Estimates, from a fitted model

For each compound: ML-estimated Debye temperature Θ_D [kelvin]; ML-estimated thermal conductivity [W m⁻¹ K⁻¹]
Sb0.9P0.1 = 200 7.3
LuV6Sb6 = 300 2.8
Ir0.744Ni0.186Te2 = 220 7.3
platinum dibromide (PtBr2) = 120 3.8
Ti3Ge0.03Si0.97C2 (P63/mmc) = 790 37
Fe3As = 320 8
Ag0.88Nb3O0.09N3.91 = 460 13
Fe15Ge26 = 410 3.6